Estimates for ideal, clean interfaces

## Nb₂Se₃(101̄) on top of Li(110)
surrogate r2SCAN+rVV10 results
ideal work of separation (W_sep): 1.7 J m⁻²

## TbZn(110) on top of RbLaS₂(101̄4)
surrogate r2SCAN+rVV10 results
remark: this method failed a lab check: work of separation
ideal work of separation (W_sep): 1 J m⁻²

## Zn(0001) on top of PrHg(111)
surrogate r2SCAN+rVV10 results
ideal work of separation (W_sep): 1.8 J m⁻²

## PdGe(101) on top of ZrGe(010)
surrogate r2SCAN+rVV10 results
ideal work of separation (W_sep): 2.4 J m⁻²

## TaB(010) on top of ThSe(100)
surrogate r2SCAN+rVV10 results
ideal work of separation (W_sep): 2.6 J m⁻²

## Cu(001) on top of YB₂(101̄1)
surrogate r2SCAN+rVV10 results
remark: this method has passed no lab check, and failed one on pairs that react
separation work: 2.9 J m⁻²

## CuAu(101) on top of AgCu₂PS₄(010)
surrogate r2SCAN+rVV10 results
remark: this method failed a lab check: work of separation
ideal work of separation (W_sep): 1 J m⁻²

## LaGa₂(0001) on top of SrS(100)
surrogate r2SCAN+rVV10 results
remark: this method failed a lab check: work of separation
ideal work of separation (W_sep): 0.7 J m⁻²

## IrSi(010) on top of InN(112̄0)
surrogate r2SCAN+rVV10 results
remark: this method failed a lab check: work of separation
ideal work of separation (W_sep): 3.7 J m⁻²

## ZrB₁₂(100) on top of YbIn(100)
surrogate r2SCAN+rVV10 results
ideal work of separation (W_sep): 3 J m⁻²

## Fm-3m Al(111) on I41/amd Zr9S2(101)
surrogate r2SCAN+rVV10 results
ideal work of separation (W_sep): 3.1 J m⁻²

## YSe(100) on top of PdSi(011)
surrogate r2SCAN+rVV10 results
ideal work of separation (W_sep): 1.8 J m⁻²

## Pd₇Se₄(110) on top of MgAl₂C₂(101̄1)
surrogate r2SCAN+rVV10 results
remark: this method failed a lab check: work of separation
ideal work of separation (W_sep): 1.9 J m⁻²

## Fm-3m ZrB12(111) on P63mc PbI2(0001) [4H polytype]
surrogate r2SCAN+rVV10 results
remark: this method failed a lab check: work of separation
ideal work of separation (W_sep): 0.4 J m⁻²

## TiRe(111) on top of RbSmSe₂(0001)
surrogate r2SCAN+rVV10 results
remark: this method failed a lab check: work of separation
ideal work of separation (W_sep): 0.7 J m⁻²

## Pt₃Si(110) on top of PtCoO₂(0001)
surrogate r2SCAN+rVV10 results
ideal work of separation (W_sep): 5.1 J m⁻²

## Al(100) on top of CuAu(001)
surrogate r2SCAN+rVV10 results
ideal work of separation (W_sep): 3.7 J m⁻²

## ZrPtGe(100) on top of SrTiO₃(100)
surrogate r2SCAN+rVV10 results
remark: this method failed a lab check: work of separation
ideal work of separation (W_sep): 3.2 J m⁻²